Estimates for ideal, clean interfaces

Sc₃InN (110) on top of copper indium telluride (001)
functional: ML-predicted r2SCAN+rVV10
remark: this method failed a lab check: work of separation
work of separation: 2.2 J/m²

V₃B₂ (110) on top of LiTl (110)
functional: ML-predicted r2SCAN+rVV10
work of separation: 2.6 J/m²

P63/mmc Hf2S(0001) on Fm-3m Co2MnSi(211)
functional: ML-predicted r2SCAN+rVV10
work of separation: 4.2 J/m²

iron (110) on top of copper gallium sulfide (101)
functional: ML-predicted r2SCAN+rVV10
remark: this method failed a lab check: work of separation
work of separation: 2.1 J/m²

Co₂MnSn (100) on top of Cu₁₅Si₄ (100)
functional: ML-predicted r2SCAN+rVV10
work of separation: 3.8 J/m²

MgPd (100) on top of LaGa₂ (101̄1)
functional: ML-predicted r2SCAN+rVV10
work of separation: 2.7 J/m²

AlInAs₂ (100) [zincblende (110)] on top of magnesium phosphide (110)
functional: ML-predicted r2SCAN+rVV10
work of separation: 1.8 J/m²

P63mc PbI2(0001) [4H polytype] on R-3c LaAlO3(0001)
functional: ML-predicted r2SCAN+rVV10
work of separation: 0.3 J/m²

tungsten carbide (101̄0) on top of platinum monogermanide (011)
functional: ML-predicted r2SCAN+rVV10
work of separation: 2.4 J/m²